Crystal, Space group, System, Method, IP [eV]
lithium magnesium antimonide LiMgSb, R-3m, "(01-18) facet, from the bulk band edges", ML-HSE06, 4.35
copper nickel chromium oxide CuNiCr2O8, C2/m, "(110) facet, from the bulk band edges", ML-HSE06, 9.63
ordered Hg0.5Mg0.5Te(010) surface, Cm, from the bulk band edges, ML-r²SCAN+rVV10, 5.55
BaGe7Mg12, R-3, "(11-20) surface, from the bulk band edges", ML-r2SCAN, 3.27